Estimates, from a fitted model

Exercise 4. Use the fact that the ML-estimated rigidity of VSn is 67 GPa.